formula, functional, remark, work of separation W_sep [J/m2]
antimony(0001)–Al-terminated Nb2AlC(0001) (211 MAX structure) interface, ML-r²SCAN+rVV10, this method failed a lab check, 1.08
Cu(001) on ZrO2(100) (polar orthorhombic hafnia structure), ML-r²SCAN+rVV10, this method failed a lab check, 1.11
Pt3Sn(111)–Al-terminated Nb2AlC(0001) (211 MAX structure) interface, ML-r²SCAN+rVV10, this method failed a lab check, 3.88
iron(110)–nickel disilicide (111) (fluorite structure) interface, ML-r²SCAN+rVV10, this method failed a lab check, 3.59
cobalt(0001)–magnesium carbonate (10−14) (calcite structure) interface, ML-r²SCAN+rVV10, this method failed a lab check, 0.58
nickel monoaluminide (110)–Ti-terminated Ti2GaC(0001) (211 MAX structure) interface, ML-r²SCAN+rVV10, this method failed a lab check, 4.24
barium(110)–lanthanum indate (001) (orthorhombic perovskite structure) interface, ML-r²SCAN+rVV10, this method failed a lab check, 1.79
niobium(110)–Nb-terminated niobium diboride (0001) (aluminium diboride structure) interface, ML-r²SCAN+rVV10, this method failed a lab check, 5.19
yttrium(0001)–dinickel silicide (101) (Co2Si structure) interface, ML-r²SCAN+rVV10, this method failed a lab check, 3.70
CuZn(110)–vanadium carbide (001) (rock salt structure) interface, ML-r²SCAN+rVV10, this method failed a lab check, 1.95
Ga(010) on NiGe(011) (MnP structure), ML-r²SCAN+rVV10, this method failed a lab check, 1.96
Cu3Au(111) on Pd2Si(10−11) (Fe2P structure), ML-r²SCAN+rVV10, this method failed a lab check, 2.60
titanium nitride (001)–lithium oxide (110) (antifluorite structure) interface, ML-r²SCAN+rVV10, this method failed a lab check, 1.05
indium(101)–tin dioxide (101) (rutile structure) interface, ML-r²SCAN+rVV10, this method failed a lab check, 1.40
palladium(001)–Ta-terminated ditantalum nitride (10−11) (ε-Fe2N structure) interface, ML-r²SCAN+rVV10, this method failed a lab check, 5.42
indium(101)–BaO-terminated barium stannate (001) (cubic perovskite structure) interface, ML-r²SCAN+rVV10, this method failed a lab check, 0.65